Estimates, from a fitted model

Table. ML-estimated lattice constant a [Å].
NaCrNiF6 (P42/mnm) = 5.821
K0.8Cs0.2Br (Fm-3m) = 7.70
cubic CeSn$_3$Ru (Pm-3n) = 7.07
cubic K$_{0.99}$Li$_{0.01}$TaO$_3$ (Pm-3m) = 3.962
tetragonal NdTiRbO$_4$ (P4/nmm) = 4.122
cubic Rb$_3$TiP$_3$GaO$_9$ (P2$_1$3) = 8.45
hexagonal ZrTeRu (P-62m) = 6.43
Mg5Sr (P6/mmm) = 7.98
cubic PrB$_{5.6939}$Co$_{0.1761}$ (Pm-3m) = 4.384
cubic Mg$_{0.94}$Pb$_{0.06}$In$_2$Se$_4$ (Fd-3m) = 10.97
tetragonal Li$_4$Sb$_2$WO$_{10}$ (P4$_2$/nmc) = 5.994
hexagonal NiAlLa$_3$Se$_7$ (P6$_3$) = 10.58
tetragonal Cu$_2$ZnSn$_{0.54}$Si$_{0.46}$S$_4$ (I-4) = 5.394
tetragonal GeRuO$_4$ (I4$_1$/amd) = 6.63
langbeinite-type Rb$_2$Ca$_2$Be$_3$F$_{12}$ = 8.92
cubic Cr$_2$O$_4$Pb (Fd-3m) = 8.32
MnVMo (Im-3m) = 3.567
tetragonal SrSi$_{0.85}$Ge$_{0.15}$P (P4/nmm) = 6.89
SrB2 (I4/mmm) = 3.621
hexagonal Tl$_6$FeSb$_2$ (P-62m) = 8.34
hexagonal Ni$_{0.5}$Ir$_{0.5}$ (P6$_3$/mmc) = 2.823
tetragonal BaY$_2$CuS$_5$ (I4/mcm) = 8.34
tetragonal CaMo$_2$F$_{12}$ (P-4m2) = 6.074
tetragonal BaPb$_2$ (I4/mmm) = 5.119
trigonal BaMnV$_2$Na$_2$O$_8$ (P-3) = 5.660
cubic BaFeO$_{1.31}$S$_{1.31}$ (Pm-3m) = 4.533
cubic Si$_{0.91}$Zn$_{0.09}$ (Fm-3m) = 8.16
hexagonal TiIrP (P-62m) = 6.33
trigonal CoMg$_3$O$_9$Ta$_2$ (P-3c1) = 5.279
cubic Pr$_3$HfN (Pm-3m) = 4.823
YGeAs (P63mc) = 4.099
Sr3In2P6H6O18 (R-3) = 9.64